Values estimated by a neural network

ML-DFT (r2SCAN) run on cubic NbVCa₂ (Fm3̄m, #225), (111) face finished: WF = 2.77 eV
ML-r2SCAN with HSE06 band edges run on orthorhombic Sb₆O₁₃ (Imm2, #44), N on the O site (N_O) (remark: further charges may be stable) finished: ε(0/−) − E_v = 1.54 eV
ML-HSE06+SOC run on AlGaP (Al fraction 0.875)/AlGaP (Al fraction 0.5625) interface, strained to GaAs (110) (remark: this method failed a lab check) finished: valence band discontinuity ΔE_v (positive if higher in Al₀.₈₇₅Ga₀.₁₂₅P) = -0.18 eV
ML-hybrid DFT (HSE06) run on orthorhombic Be₃GeVN₅ (Pna2₁, #33) finished: predicted bandgap energy = 3.37 eV
ML-DFT (r2SCAN) run on hexagonal GaCaZnNi₃ (P6̄m2, #187) finished: resistivity ρ at 300 K = 11.3 micro-ohm cm
ML-r2SCAN with HSE06 band edges run on C4H5N3S (P21/c), N vacancy, in the growth that favours it most (remark: further charges may be stable) finished: defect formation energy at mid-gap = 1.66 eV
ML-r2SCAN+rVV10 run on cubic Ir(111) covered by cubic PbS(111) (remark: this method failed a lab check) finished: ideal work of separation (W_sep) = 1.11 J m⁻²
ML-DD-RSH-CAM run on rhombohedral MgTiO₃ (magnesium metatitanate) (R3̄, #148), H interstitial (Hᵢ) (remark: further charges may be stable) finished: ε(0/−) − E_v = 5.73 eV
ML-HSE06+SOC run on In₀.₁₂₅Ga₀.₈₇₅As₀.₂₅Sb₀.₇₅/GaAsSb (Sb fraction 0.9375) interface, strained to GaSb (110) (remark: this method failed a lab check) finished: valence band discontinuity ΔE_v (positive if higher in In₀.₁₂₅Ga₀.₈₇₅As₀.₂₅Sb₀.₇₅) = -0.06 eV
ML-DFT (r2SCAN) run on rhombohedral Ir₂Ti₂Sc (R32, #155) finished: plasma frequency = 2.64 eV
ML-r2SCAN+rVV10 run on melt-quenched amorphous phosphorus silicon oxynitride (P₀.₆₇Si₀.₃₃O₀.₉₃₄N₀.₉₃₄) (remark: a learned potential made the glass) finished: formation energy relative to the pure elements = -1.60 eV/atom
ML-r2SCAN with HSE06's shift run on melt-quenched amorphous S₀.₄₅Se₀.₃₃Ga₀.₁₅Pb₀.₀₇ (remark: a learned potential made the glass; this method failed a lab check) finished: predicted Tauc band gap = 1.34 eV
ML-hybrid DFT (HSE06) run on Cs4TiGe5O12 (P-3) finished: ε_∞ = 3.17
ML-r2SCAN+rVV10 run on tetragonal Zn₂K₃Cl₇ (I4/m, #87) finished: incompressibility = 21.3 GPa
ML-DFT (r2SCAN) run on BaZrNb2O8 (P2) finished: predicted bandgap energy = 3.92 eV
ML-DFT (r2SCAN) run on Sr8Pd23NbO32 (Imm2), (011) surface finished: surface formation energy = 1.45 J m⁻²
ML-hybrid DFT (HSE06) run on C26H28CoN6O8 (P-1) finished: predicted bandgap energy = 3.54 eV
ML-DFT (r2SCAN) run on BaSrZnO3 (Cmcm), (001) surface, from the bulk band edges finished: ionization energy = 4.31 eV
ML-DFT (r2SCAN) run on Ba3Be2Ga2 (Immm), (001) surface finished: surface formation energy = 0.29 J m⁻²
ML-DFT (r2SCAN) run on KHgAlSe3 (P21/c), (010) surface finished: surface formation energy = 0.17 J m⁻²
ML-DFT (r2SCAN) run on film of Pt₃Pb on ZnO(101̄0) finished: γ_int = 0.80 J m⁻²
ML-r2SCAN+rVV10 run on orthorhombic ordered InBr₀.₅Cl₀.₅ (Pmc2₁, #26) finished: incompressibility = 17.8 GPa
ML-r2SCAN+U run on triclinic Pt₄Cu₃Mn₂F₁₄ (P1, #1) finished: E_f = -1.68 eV/atom
ML-r2SCAN+rVV10 run on monoclinic Pt₃Si(110) covered by 2H delafossite AgAlO₂(112̄0) (remark: this method failed a lab check) finished: ideal work of separation (W_sep) = 1.97 J m⁻²